Estimates, from a fitted model

# ML-estimated volume per atom [Å³]; ML-estimated energy of formation [eV/atom]; ML-estimated Debye temperature [K]; ML-estimated thermal conductivity [W/(m K)]; ML-estimated melting temperature [K]
Cs0.98K0.02Ti2SiH3O8: 12.2 -2.49 416 1.63 1100
Tb3P2F3O6: 13.0 -3.57 380 2.39 1500
LiAs2: 21 -0.37 287 2.26 890
Ba2KNi3S5: 22 -1.26 258 1.47 1400
AgBeGe: 15.0 0.04 315 42.3 990
Ti5C6IClO: 13.8 -1.03 426 12.1 1800
HfH4Br6N: 22 -0.95 143 0.84 490
NdTiNbTb2O9: 12.8 -3.56 453 1.10 2100
Na2Fe(SeO3)2: 13.6 -1.46 350 2.12 920
BaW2O7 [C2/c]: 14.3 -2.53 268 1.93 1300
Sm2W: 26 0.12 173 5.6 1400
H9AuSr0.1C4.9Br3N: 13.7 -0.16 169 1.26 420
Rb2MnGaF7 [P3121]: 15.3 -3.04 333 1.69 1100
Ca2CoW0.6Mo0.4O6: 11.7 -2.58 469 2.12 1800
BaY2SiSnO8: 14.0 -3.28 455 1.96 2100
NaTi2N3: 12.0 -1.38 549 9.5 1800